Calculated results with some random noise added

At the approximate HSE06 level, the nearest-neighbour configuration of a single O vacancy and As substituting for Si in alpha-quartz SiO2 (P3221) shows a binding energy (attraction positive) for As_Si(0) + v_O(0) → As_Si–v_O(0) of 2.05 eV. According to approximate HSE06, bismuth replacing a silicon atom paired with sulfur at a silicon site in diamond cubic Si (Fd-3m) has a binding energy of the 0 complex of 1.4 eV. At the approximate HSE06 level, the N_O-Ta_Hf complex in HfZrO4 (Pc) (an ordered alloy) shows an energy released by the reaction N_O(-1) + Ta_Hf(-1) → N_O–Ta_Hf(-2) of 0.33 eV. According to approximate HSE06, a complex of a germanium atom occupying an aluminum site and zirconium at an aluminum site in wurtzite AlN (P63mc) has a neutral complex dissociation energy of 1.2 eV. At the approximate HSE06 level, a nearest-neighbor pair of N at an O site and substitutional F on the O sublattice in monoclinic HfO2 shows a binding energy (positive if they attract) (Fermi level at the conduction band's bottom) of 0.2 eV. According to approximate HSE06, a sulfur atom occupying a phosphorus site beside cadmium on the indium site in zinc-blende InP has a neutral binding energy of 1.9 eV. At the approximate HSE06 level, a nearest-neighbor pair of a H_i interstitial and a Nb_Zr substitution in monoclinic ZrO2 (P21/c) shows a binding energy with the Fermi level at the host's own trapped hole's level of 0.23 eV. At the approximate HSE06 level, In on Ga's site next to interstitial F in wurtzite GaN (remark: In_Ga–F_i can rearrange into a lower defect; F_i can rearrange into a lower defect) shows a binding energy at E_F = the conduction band's bottom of 0.1 eV.